Estimates for ideal, clean interfaces

[ML-r²SCAN+rVV10] R-3m RbTbSe2(11-20) on Fm-3m CaS(100): work of separation = 0.55 J/m²
[ML-r²SCAN+rVV10] Fd-3m ZrMo2(100) on P-62m Pt2Ge(10-10): work of separation = 4.86 J/m²
[ML-r²SCAN+rVV10] hexagonal LaSeF(10-10) grown on cubic LaAlO3(110): work of separation = 1.04 J/m²
[ML-r²SCAN+rVV10] hexagonal Hf3Al3C5(0001) grown on hexagonal ZnO(0001)B (remark: this method failed a lab check: work of separation): work of separation = 4.47 J/m²